# Estimates from a network trained on simulations for real and hypothetical materials

- K2Rb3Hg5As15O30 (R3): ML-r2SCAN predicted least direct gap slope with log volume 0.00 eV
- Ru2VPt (P4/mmm): ML-r2SCAN reflectance (450 nm) 71.8 %